Surrogate-model predictions for real and hypothetical materials.

We ran ML-DFT-r2SCAN on a crystalline IrTc electrode on a-HfO2 (remark: a learned potential made the glass) and found that its W_sep (unrelaxed) is 2.1 J/m².
When a crystalline AuRu electrode on a-Al2O3, with 4.5 interfacial O atoms per nm² is calculated with ML-DFT-r2SCAN (remark: a learned potential made the glass), the W_sep (unrelaxed) is 1.6 J/m².
We ran ML-DFT-r2SCAN on a crystalline HfWC2 electrode on a-HfO2, with 2 interfacial O atoms per nm² (remark: a learned potential made the glass) and found that its W_sep (unrelaxed) is 3.8 J/m².
When a Zn3Os electrode on a-ZrO2 is calculated with ML-DFT-r2SCAN (remark: a learned potential made the glass), the W_sep (unrelaxed) is 1.1 J/m².
When a Hf3W electrode on a-HfO2 is calculated with ML-DFT-r2SCAN (remark: a learned potential made the glass), the W_sep (unrelaxed) is 3.8 J/m².
We ran ML-DFT-r2SCAN on a crystalline Be3Zr electrode on a-HfO2, with 4.5 interfacial O atoms per nm² (remark: a learned potential made the glass) and found that its W_sep (unrelaxed) is 3.4 J/m².
We ran ML-DFT-r2SCAN on a Ga3Y electrode on a-SiO2 (remark: a learned potential made the glass) and found that its W_sep (unrelaxed) is 0.9 J/m².
When Ta3Ag on amorphous Al2O3 is calculated with ML-DFT-r2SCAN (remark: a learned potential made the glass), the W_sep (unrelaxed) is 1.5 J/m².
We ran ML-DFT-r2SCAN on a Ti3Nb electrode on a-SiO2 (remark: a learned potential made the glass) and found that its W_sep (unrelaxed) is 3.3 J/m².
We ran ML-DFT-r2SCAN on a crystalline CdZrN2 electrode on a-HfSiO4 (remark: a learned potential made the glass) and found that its W_sep (unrelaxed) is 1.3 J/m².
We ran ML-DFT-r2SCAN on Al3Sn on amorphous HfSiO4 (remark: a learned potential made the glass) and found that its W_sep (unrelaxed) is 0.9 J/m².
We ran ML-DFT-r2SCAN on a Pt3La electrode on a-ZrO2 (remark: a learned potential made the glass) and found that its W_sep (unrelaxed) is 2.5 J/m².